Machine-learning estimates, not calculations

P4/mmm MnPt(001) on P4/mmm CoPt(100)
functional: ML-r2SCAN+rVV10
work of separation: 4.6 J/m^2

C40 TaGe2 (0001) grown on hexagonal MoC (11-20)
functional: ML-r2SCAN+rVV10
work of separation: 3.8 J/m^2

I-42d SiO2(001) on I-4 ZnAl2Se4(001)
functional: ML-r2SCAN+rVV10
work of separation: 1.2 J/m^2

cubic YSe (100) grown on rhombohedral NiS (02-21)
functional: ML-r2SCAN+rVV10
work of separation: 2.1 J/m^2

tetragonal NbP (101) grown on orthorhombic Nb2B3 (010)
functional: ML-r2SCAN+rVV10
work of separation: 3.8 J/m^2

Ti (0001)/V2O5 (001) (shcherbinaite type)
functional: ML-r2SCAN+rVV10
remark: this method failed a lab check: a work of adhesion's change between two substrates
work of separation: 4.8 J/m^2

orthorhombic Ta3S2 (010) grown on bcc Ta (100)
functional: ML-r2SCAN+rVV10
work of separation: 2.2 J/m^2

P21/m TaS3(10-2) on I4/mmm Ca4Sb2O(001)
functional: ML-r2SCAN+rVV10
remark: this method failed a lab check: work of separation
work of separation: 0.4 J/m^2

Pnma Co2Si(101) on Im-3m Cr(110)
functional: ML-r2SCAN+rVV10
work of separation: 4.8 J/m^2

orthorhombic ScAlN2 (100) [wurtzite (11-20)] grown on tetragonal MnF2 (101)
functional: ML-r2SCAN+rVV10
work of separation: 2.6 J/m^2

cubic HfRu (100) grown on rhombohedral NaRhO2 (10-14)
functional: ML-r2SCAN+rVV10
remark: this method failed a lab check: work of separation
work of separation: 4.7 J/m^2

perovskite Ti3AlC (100) grown on tetragonal NaMgAs (101)
functional: ML-r2SCAN+rVV10
remark: this method failed a lab check: work of separation
work of separation: 1.5 J/m^2

bcc W (110) grown on orthorhombic SrCaGe (100)
functional: ML-r2SCAN+rVV10
remark: this method failed a lab check: work of separation
work of separation: 1.2 J/m^2

hexagonal Sr (10-10) grown on hexagonal Re (0001)
functional: ML-r2SCAN+rVV10
work of separation: 2.3 J/m^2

CuAu (101)/MoSi2 (001) (molybdenum disilicide type)
functional: ML-r2SCAN+rVV10
remark: this method has passed no lab check, and failed one on pairs that react
work of separation: 2.8 J/m^2

P-3m1 Li2CeP2(10-11) on R-3m RbYS2(10-11)
functional: ML-r2SCAN+rVV10
work of separation: 0.9 J/m^2